Estimates for ideal, clean interfaces

## Fd-3m NdPt2(100)/I41md NbP(001) stack
surrogate r2SCAN+rVV10 results
work of interfacial separation: 3.7 J m⁻²

## Pm-3m RuAl(111)/P63/m Sr3GaN3(0001) stack
surrogate r2SCAN+rVV10 results
remark: this method failed a lab check: work of separation
work of interfacial separation: 2.9 J m⁻²